ML estimates for real and hypothetical materials (not calculations):

ML-r2SCAN+rVV10 gives AgNaKSbS4 (I-4) (at 300 kelvin) a lattice thermal conductivity κl in the absence of isotopic disorder of 0.6 W/(m K). ML-DFT (r2SCAN) predicts that SrZnCr2O8 (R-3) (temperature: 300) has a r2SCAN-BTE orientationally averaged lattice thermal conductivity at room temperature in the isotopically pure limit of 1.3 W/(m K). ML-DFT (r2SCAN) gives K2CaI4 (Pbam) (at 300 K) a lattice thermal conductivity κl in the absence of isotopic disorder of 0.5 W/(m K). ML-DFT (r2SCAN) gives β-CdC2O4 (at 300 kelvin) a lattice thermal conductivity κl in the absence of isotopic disorder of 3 W/(m K). ML-r2SCAN+rVV10 gives Ag2Al2Te3S (C2) (temperature: 300) a r2SCAN-BTE orientationally averaged lattice thermal conductivity at room temperature in the isotopically pure limit of 0.9 W/(m K). ML-DFT (r2SCAN) predicts that Ca3BaSi2 (Pnma) has a r2SCAN-BTE orientationally averaged lattice thermal conductivity at room temperature in the isotopically pure limit of 1.5 W/(m K). ML-r2SCAN+rVV10 predicts that RuSbAs (P2_1/c) (temperature: 300) has a r2SCAN-BTE orientationally averaged lattice thermal conductivity at room temperature in the isotopically pure limit of 23 W/(m K). ML-DFT (r2SCAN) predicts that LiYO2 (R-3m) (at 300 K) has a lattice thermal conductivity κl in the absence of isotopic disorder of 4 W/(m K). ML-DFT (r2SCAN) predicts that In2GeTe (I-42d) has a r2SCAN-BTE orientationally averaged lattice thermal conductivity at room temperature in the isotopically pure limit of 6 W/(m K). ML-DFT (r2SCAN) predicts that MnAuAlO4 (P2/c) (at 300 K) has a lattice thermal conductivity κl in the absence of isotopic disorder of 16 W/(m K). ML-r2SCAN+U gives NpMgYO6 (P-31c) (at 300 kelvin) a lattice thermal conductivity κl in the absence of isotopic disorder of 5 W/(m K). ML-r2SCAN+rVV10 predicts that Sr2PtO2Cl2 (I4/mmm) (at 300 K) has a lattice thermal conductivity κl in the absence of isotopic disorder of 4 W/(m K).